Surrogate-model predictions

{"compound": "Bi2GeO5(110) (Cmc2_1)/RuP2(010) (Pnnm)", "method": "estimated r2SCAN+rVV10", "work of separation [J/m²]": 1.4}
{"compound": "NbFeSb(110) (F-43m)/SrSnO3(001) (Pnma)", "method": "estimated r2SCAN+rVV10", "work of separation [J/m²]": 2.3}
{"compound": "Zn(0001) (P6_3/mmc)/Ba2ZnAs2(010) (Ibam)", "method": "estimated r2SCAN+rVV10", "remark": "this method failed a lab check: work of separation", "work of separation [J/m²]": 0.9}
{"compound": "Pt3Sn(111) on NbC(001) (rock salt structure)", "method": "estimated r2SCAN+rVV10", "remark": "this method has passed no lab check, and failed one on pairs that react", "work of separation [J/m²]": 2.2}